Neural-network predictions for possibly hypothetical materials:

Compound, Space group, Case, Method, E_f [eV]
PdKRbSe5, P2_1/m, "neutral vacant Se site, μ_Se at the Se-rich limit", ML-r2SCAN, 0.54